Surrogate-model predictions for known or invented materials (not first-principles results).

## GaAlAs2 (space group R3m, no. 160), As_{i}
ML-HSE06 results
remark: further charges may be stable
(0/+) CTL above the VBM: 0.69 eV

## TmAgSe2 (space group P212121), Ca on Ag's site
ML-HSE06 results
remark: further charges may be stable; 4f levels left out
(0/+) CTL above the VBM: 2.03 eV

## Na14Cd2O9 (space group P-3, no. 147), V_{O}
ML-r2SCAN with HSE06 band edges results
remark: further charges may be stable
(0/+) CTL above the VBM: 2.51 eV

## Ni3TeO6 (space group R-3, no. 148), Mn_{Ni}
ML-HSE06 results
remark: further charges may be stable
(0/+) CTL above the VBM: 1.46 eV

## Ga2O3 (space group Fdd2, no. 43), O_{i}
ML-HSE06 results
remark: further charges may be stable
(0/+) CTL above the VBM: 1.37 eV

## Cu2ZnSiTe4 (space group I-42m), Cr on Cu's site
ML-r2SCAN+rVV10 with HSE06 band edges results
remark: further charges may be stable
(0/+) CTL above the VBM: 0.32 eV

## MgMoO4 (space group P2/c, no. 13), H_{i}
ML-r2SCAN with HSE06 band edges results
remark: further charges may be stable
(0/+) CTL above the VBM: 3.17 eV

## Li2MgSi (space group P-43m, no. 215), Tm_{Mg}
ML-r2SCAN with HSE06 band edges results
remark: further charges may be stable; 4f levels left out
(0/+) CTL above the VBM: 0.45 eV

## ZnGeP2 (space group I-42d, no. 122), Fe_{Ge}
ML-HSE06 results
remark: further charges may be stable
(0/+) CTL above the VBM: 0.01 eV

## BaMgF4 (space group Cmc21, no. 36), O_{F}
ML-HSE06 results
remark: further charges may be stable
(0/+) CTL above the VBM: 1.91 eV

## ErAgS2 (space group Pnma, no. 62), Er_{i}
ML-r2SCAN with HSE06 band edges results
remark: further charges may be stable; 4f levels left out
(0/+) CTL above the VBM: 2.56 eV

## HfC (space group F-43m, no. 216), Al_{C}
ML-HSE06 results
remark: further charges may be stable
(0/+) CTL above the VBM: 1.09 eV

## Mg2BrCl3 (space group R-3m, no. 166), Zn_{Mg}
ML-r2SCAN+rVV10 with HSE06 band edges results
remark: further charges may be stable
(0/+) CTL above the VBM: 0.76 eV

## AgCd2InS4 (space group I-42m, no. 121), Sr_{Ag}
ML-r2SCAN+rVV10 with HSE06 band edges results
remark: further charges may be stable
(0/+) CTL above the VBM: 1.72 eV

## RbSbS2 (space group P-1, no. 2), Ti_{Sb}
ML-r2SCAN+rVV10 with HSE06 band edges results
remark: further charges may be stable
(0/+) CTL above the VBM: 1.14 eV

## Ba3Fe2IrO9 (space group P-3m1, no. 164), C_{O}
ML-HSE06 results
remark: further charges may be stable
(0/+) CTL above the VBM: 1.51 eV